Machine-learning estimates, not calculations

Crystal & Theory & Remark & Result \\
\hline
Rh(001) on Mo2C(111) (ζ-Fe2N structure) & ML-predicted r2SCAN+rVV10 & this method has passed no lab check, and failed one on pairs that react & interface separation energy 4.53 J/m^2 \\
hexagonal ZrNi$_3$(0001)/cubic MgAu(111) stack & ML-predicted r2SCAN+rVV10 & - & work of separation per unit area 2.73 J/m^2 \\
cubic ZrRu(100)/hexagonal Co(0001) stack & ML-predicted r2SCAN+rVV10 & - & work of separation per unit area 4.33 J/m^2 \\
Pm-3m LaB6(111) on R-3 CaPtF6(01-12) & ML-predicted r2SCAN+rVV10 & this method failed a lab check: work of separation & work of separation per unit area 1.06 J/m^2 \\
monoclinic Ni$_3$Sn$_4$(100)/tetragonal Pd$_4$Se(001) stack & ML-predicted r2SCAN+rVV10 & - & work of separation per unit area 3.49 J/m^2 \\
cubic FeCo(110)/cubic CsPbF$_3$(100) stack & ML-predicted r2SCAN+rVV10 & this method failed a lab check: work of separation & work of separation per unit area 0.86 J/m^2 \\
hexagonal NbB$_2$(0001)/monoclinic V$_2$O$_5$(001) stack & ML-predicted r2SCAN+rVV10 & this method failed a lab check: work of separation & work of separation per unit area 3.63 J/m^2 \\
Cmcm AgCuS(010) on Immm K2PtS2(011) & ML-predicted r2SCAN+rVV10 & - & work of separation per unit area 0.37 J/m^2 \\